Machine-learning estimates, not calculations

Within surrogate r2SCAN+rVV10, P4/mmm MnPd(110) on I4/mmm Pr2O2Te(101) (remark: this method failed a lab check: work of separation) is found to have a work of separation per unit area of 1.12 J m-2.
Within surrogate r2SCAN+rVV10, cubic GaSb(111)B/hexagonal MoSe₂(0001) is found to have a work of separation per unit area of 0.25 J m-2.
orthorhombic ZrSi₂(001)/cubic LuRh₂(100) was studied in surrogate r2SCAN+rVV10, where its work of separation per unit area equals 3.75 J m-2.
hexagonal YCuO₂(112̄0)/cubic Cs₂GeF₆(111) was studied in surrogate r2SCAN+rVV10, where its work of separation per unit area equals 0.49 J m-2.
R-3m CuGaO2(01-12) on P4/nmm PbClF(001) was studied in surrogate r2SCAN+rVV10, where its work of separation per unit area equals 0.43 J m-2.
Within surrogate r2SCAN+rVV10, tetragonal Sn(110)/cubic LaMg₃(111) is found to have a work of separation per unit area of 2.19 J m-2.
Within surrogate r2SCAN+rVV10, cubic YbHg(100)/cubic KTaO₃(100) (remark: this method failed a lab check: work of separation) is found to have a work of separation per unit area of 0.95 J m-2.
hexagonal Ti₂AlN(0001)/tetragonal AgGaTe₂(101) was studied in surrogate r2SCAN+rVV10 (remark: this method failed a lab check: work of separation), where its work of separation per unit area equals 2.86 J m-2.
I-4 Ni3P(100) on P42/ncm AuI(001) was studied in surrogate r2SCAN+rVV10 (remark: this method failed a lab check: work of separation), where its work of separation per unit area equals 1 J m-2.
tetragonal NbAs(001)/hexagonal Zn(0001) was studied in surrogate r2SCAN+rVV10, where its work of separation per unit area equals 3.11 J m-2.
cubic Nb(110)/tetragonal Rb₂CaH₄(001) was studied in surrogate r2SCAN+rVV10 (remark: this method failed a lab check: work of separation), where its work of separation per unit area equals 0.45 J m-2.
Within surrogate r2SCAN+rVV10, cubic Ca(110)/orthorhombic CaZrO₃(001) (remark: this method failed a lab check: work of separation) is found to have a work of separation per unit area of 1.08 J m-2.
Within surrogate r2SCAN+rVV10, I-4 Ni3P(110) on Cmcm V2B3(111) is found to have a work of separation per unit area of 3.64 J m-2.
Within surrogate r2SCAN+rVV10, hexagonal ZrTe(112̄0)/tetragonal Sn(100) is found to have a work of separation per unit area of 1.25 J m-2.
Within surrogate r2SCAN+rVV10, tetragonal In(001)/orthorhombic Sb₂Se₃(100) (remark: this method failed a lab check: work of separation) is found to have a work of separation per unit area of 0.37 J m-2.
Within surrogate r2SCAN+rVV10, cubic YMg(110)/cubic ScPt(110) is found to have a work of separation per unit area of 2.22 J m-2.
Within surrogate r2SCAN+rVV10, Im-3m Cr(111) on Ibam V6Si5(110) is found to have a work of separation per unit area of 4.11 J m-2.
Within surrogate r2SCAN+rVV10, cubic FeCo(110)/orthorhombic PtGe₂(010) is found to have a work of separation per unit area of 2.89 J m-2.
P63/mmc Cr2AlC(0001) on Fm-3m K2Pt(111) was studied in surrogate r2SCAN+rVV10 (remark: this method failed a lab check: work of separation), where its work of separation per unit area equals 0.82 J m-2.
the VC(001) (rock salt structure)/Rh(001) interface was studied in surrogate r2SCAN+rVV10 (remark: this method has passed no lab check, and failed one on pairs that react), where its interface separation energy equals 3.84 J m-2.
Fm-3m ZrN(100) on R-3m NaScO2(10-14) was studied in surrogate r2SCAN+rVV10 (remark: this method failed a lab check: work of separation), where its work of separation per unit area equals 2.44 J m-2.
Within surrogate r2SCAN+rVV10, Pb(001) on TiB(210) (FeB structure) (remark: this method has passed no lab check, and failed one on pairs that react) is found to have an interface separation energy of 1.84 J m-2.
Within surrogate r2SCAN+rVV10, cubic CoAl(100)/tetragonal MgF₂(110) (remark: this method failed a lab check: work of separation) is found to have a work of separation per unit area of 1.09 J m-2.
Within surrogate r2SCAN+rVV10, the N-terminated Ta₂N(112̄1) (ε-Fe2N structure)/Al(001) interface (remark: this method has passed no lab check, and failed one on pairs that react) is found to have an interface separation energy of 2.04 J m-2.